# Predictions of a model fitted to DFT for known or invented materials

Task: estimate the ML-r2SCAN+rVV10 with HSE06 band edges result for a Li₂Se(111)/orthorhombic CsPbBr₃(010) stack.
Answer: barrier height for holes going from Li₂Se to CsPbBr₃ 0.04 eV

Task: estimate the ML-r2SCAN+rVV10 with HSE06 band edges result for a CdF₂(110)/InP(110) stack.
Answer: barrier height for holes going from CdF₂ to InP -4.27 eV

Q: What does ML-r2SCAN+rVV10 with HSE06 band edges give for a SiO₂(001) [I4̄2d]/NiSi₃P₄(100) stack, coincidence cell 2?
A: The barrier height for holes going from SiO₂ to NiSi₃P₄ is -4.42 eV.

Task: estimate the ML-r2SCAN+rVV10 with HSE06 band edges result for F-43m ZnS(100) on Pnma BaCO3(101).
Answer: barrier height for holes going from ZnS to BaCO₃ 1.91 eV

Task: estimate the ML-r2SCAN+rVV10 with HSE06 band edges result for a cubic GaN(110)/rhombohedral MoS₂(0001) stack.
Answer: barrier height for holes going from GaN to MoS₂ -0.78 eV

Task: estimate the ML-r2SCAN+rVV10 with HSE06 band edges result for P-6m2 GaSe(0001) on P-3m1 MgAl2C2(0001).
Answer: barrier height for holes going from GaSe to MgAl₂C₂ -1.24 eV

Q: What does ML-r2SCAN+rVV10 with HSE06 band edges give for F-43m AlP(111)A on I4mm BaSrTi2O6(100) [perovskite (110)]?
A: The barrier height for holes going from AlP to BaSrTi₂O₆ is 2.58 eV.

Q: What does ML-r2SCAN+rVV10 with HSE06 band edges give for Pn-3m SiC2N4(110) on P63/mmc InGaO3(10-12)?
A: The barrier height for holes going from SiC₂N₄ to InGaO₃ is 1.12 eV.

Q: What does ML-r2SCAN+rVV10 with HSE06 band edges give for F-43m BeSe(110) on Pnma YAlO3(001), fit 3?
A: The barrier height for holes going from BeSe to YAlO₃ is 3.06 eV.

Task: estimate the ML-r2SCAN+rVV10 with HSE06 band edges result for F-43m InSb(110) on I4/mmm Rb2HgO2(001).
Answer: barrier height for holes going from InSb to Rb₂HgO₂ 0.20 eV

Task: estimate the ML-r2SCAN+rVV10 with HSE06 band edges result for a V₂O₅(001)/CaCrO₄(110) stack.
Answer: barrier height for holes going from V₂O₅ to CaCrO₄ -1.42 eV

Task: estimate the ML-r2SCAN+rVV10 with HSE06 band edges result for a Bi₂Te₃(0001)/Cu₂ZnGeS₄(001) stack.
Answer: barrier height for holes going from Bi₂Te₃ to Cu₂ZnGeS₄ -0.35 eV

Q: What does ML-r2SCAN+rVV10 with HSE06 band edges give for a GdGaO₃(100)/Ge(100) stack (remark: 4f levels left out)?
A: The barrier height for holes going from GdGaO₃ to Ge is -4.12 eV.

Q: What does ML-r2SCAN+rVV10 with HSE06 band edges give for a RuSb₂(110)/BiGaO₃(001) stack?
A: The barrier height for holes going from RuSb₂ to BiGaO₃ is 1.88 eV.

Task: estimate the ML-r2SCAN+rVV10 with HSE06 band edges result for P-3m1 HfS2(0001) on Pnma Sb2S3(100).
Answer: barrier height for holes going from HfS₂ to Sb₂S₃ -1.05 eV

Q: What does ML-r2SCAN+rVV10 with HSE06 band edges give for a KNbO₃(010)/MgO(100) stack?
A: The barrier height for holes going from KNbO₃ to MgO is -1.52 eV.

Q: What does ML-r2SCAN+rVV10 with HSE06 band edges give for a ScTaO₄(110)/NdRhO₃(100) stack (remark: 4f levels left out)?
A: The barrier height for holes going from ScTaO₄ to NdRhO₃ is -1.76 eV.

Task: estimate the ML-r2SCAN+rVV10 with HSE06 band edges result for a ScNiSb(110)/Sm₂O₂Se(011̄1) stack (remark: 4f levels left out).
Answer: barrier height for holes going from ScNiSb to Sm₂O₂Se 1.93 eV

Q: What does ML-r2SCAN+rVV10 with HSE06 band edges give for a SrY₂O₄(100)/KCuO₂(010) stack?
A: The barrier height for holes going from SrY₂O₄ to KCuO₂ is 0.77 eV.

Q: What does ML-r2SCAN+rVV10 with HSE06 band edges give for I4/mmm SrO2(001) on Pnma CaSc2O4(101)?
A: The barrier height for holes going from SrO₂ to CaSc₂O₄ is 0.40 eV.

Q: What does ML-r2SCAN+rVV10 with HSE06 band edges give for a LaYO₃(100)/cubic CdSe(110) stack?
A: The barrier height for holes going from LaYO₃ to CdSe is -1.32 eV.

Task: estimate the ML-r2SCAN+rVV10 with HSE06 band edges result for a MgV₂O₆(001)/AlAs(110) stack.
Answer: barrier height for holes going from MgV₂O₆ to AlAs -2.85 eV

Q: What does ML-r2SCAN+rVV10 with HSE06 band edges give for a CuInSe₂(101)/Ba₄Ta₂O₉(0001) stack?
A: The barrier height for holes going from CuInSe₂ to Ba₄Ta₂O₉ is 1.20 eV.

Q: What does ML-r2SCAN+rVV10 with HSE06 band edges give for a CaNb₂O₆(110)/Li₃Sb(110) stack?
A: The barrier height for holes going from CaNb₂O₆ to Li₃Sb is -4.57 eV.